Estimated by a model fitted to DFT

With surrogate r2SCAN+rVV10, we obtain for bcc Na(110) deposited on monoclinic BaBiO3(010) (remark: this method failed a lab check: work of separation) a work of separation of 1.6 J/m^2. With surrogate r2SCAN+rVV10, we obtain for hexagonal Cr2AlC(0001) deposited on C15 YPt2(111) a work of separation of 4.52 J/m^2.